Crystal  Space group  Method  Optical permittivity ε$_{opt}$
Pb$_{9}$Sn$_{3}$S$_{5}$O$_{10}$  C2/c  ML-r2SCAN  6.8
AlGe3N5  P21  ML-r2SCAN  4.8
NiSc2B4O10  P21/c  ML-HSE06  3.6
Hf$_{3}$GeO$_{8}$  I-42m  ML-r2SCANh  4.3